crystal & symmetry & functional & remark & result \\
\hline
Ba2MgGa8P9 & F-43m & ML-r2SCAN & - & predicted band-gap energy 0.00 eV \\
Li2SiN2 (100) & P1, No. 1 & ML-r2SCAN & - & IP 3.52 eV \\
gallium arsenide/gallium phosphide on InP(001) & - & ML-HSE06+SOC & this method failed a lab check & conduction-band offset (second layer minus the first layer) 0.13 eV \\
Y3InSbAsTe2 & R3m & ML-r2SCAN & - & B0 49.3 GPa \\